Surrogate-model predictions

crystal  functional  remark  interfacial work of separation [J/m^2]
IrGe(011) covered by PtSi(011)  ML-r2SCAN+rVV10  -  3.51
ZnSiO3(010) covered by PtSe2(0001)  ML-r2SCAN+rVV10  this method failed a lab check: work of separation  0.34
ZrTe2(0001) covered by PtSn(10-10)  ML-r2SCAN+rVV10  -  0.55
Pm-3m HfRu(110) on P212121 BaGeO3(001)  ML-r2SCAN+rVV10  this method failed a lab check: work of separation  1.62
film of Ca(111) on rhombohedral trifluoride-structured AlF3(01−12)  ML-r2SCAN+rVV10  this method failed a lab check: a work of adhesion's change between two substrates  1.08
Pb(111) covered by NbSb2(20-1)  ML-r2SCAN+rVV10  -  1.05
NiSb(0001) covered by Ta(110)  ML-r2SCAN+rVV10  -  4.12
NdSe(100) covered by Cu15Si4(100)  ML-r2SCAN+rVV10  -  1.83
SiO2(001) [P41212] covered by LaNi2(100)  ML-r2SCAN+rVV10  this method failed a lab check: work of separation  4.14
P6/mmm HfB2(10-11) on Pm-3m SmRh(111)  ML-r2SCAN+rVV10  -  3.55
P63/mmc Dy(10-10) on Pm-3m ScPt(110)  ML-r2SCAN+rVV10  -  2.48
PtTe2(0001) covered by Y2BiO2(101)  ML-r2SCAN+rVV10  -  0.72
AlN(0001)A covered by Ta2GaC(0001)  ML-r2SCAN+rVV10  this method failed a lab check: work of separation  4.48
P4/mmm Ba2Nb5O9(001) on Pm-3m ScF3(100)  ML-r2SCAN+rVV10  this method failed a lab check: work of separation  0.94
PtSi(100) covered by LaPd3(100)  ML-r2SCAN+rVV10  -  3.58
Pt3Sn(111) on ZnO(11−20) (wurtzite structure)  ML-r2SCAN+rVV10  this method failed a lab check: a work of adhesion's change between two substrates  1.5
W2C(010) covered by HoHg(111)  ML-r2SCAN+rVV10  -  3.8
Cmcm YGe(010) on I4/mmm Bi2O2Se(103)  ML-r2SCAN+rVV10  this method failed a lab check: work of separation  1.84
Pm-3m TmIn3(110) on Pnma SrSnO3(001)  ML-r2SCAN+rVV10  this method failed a lab check: work of separation  2.19
R-3m Bi(01-12) on Pm-3m TbZn(111)  ML-r2SCAN+rVV10  -  2.1
P4/mmm PdHg(110) on Fd-3m Si(110)  ML-r2SCAN+rVV10  this method failed a lab check: work of separation  2.18
BaI2(001) covered by SrMg2N2(0001)  ML-r2SCAN+rVV10  -  0.43
Fd-3m LaRu2(111) on P6/mmm MgB2(0001)  ML-r2SCAN+rVV10  -  4.55
Ga2AsP(001) [zincblende (100)] covered by Cu3NbSe4(100)  ML-r2SCAN+rVV10  -  0.89
R-3m NaInS2(10-11) on P-3m1 CaCd2As2(0001)  ML-r2SCAN+rVV10  -  0.55
MoP(10-11) covered by TiO(201)  ML-r2SCAN+rVV10  -  2.84
F-43m BeTe(110) on Pnma NdScO3(100)  ML-r2SCAN+rVV10  -  1.69
GaSe(0001) [P63/mmc] covered by Cs2PbCl6(111)  ML-r2SCAN+rVV10  -  0.24
film of Ce(111) on rock salt-structured BaO(110)  ML-r2SCAN+rVV10  this method failed a lab check: a work of adhesion's change between two substrates  1.67
Pnma ZrGe(001) on P4/mmm MnGa(001)  ML-r2SCAN+rVV10  -  2.88
Co2MnGa(110) covered by NbAs2(20-1)  ML-r2SCAN+rVV10  -  2.71
Pnma Ru4Si3(001) on Pnna GeAsSe(001)  ML-r2SCAN+rVV10  this method failed a lab check: work of separation  1.04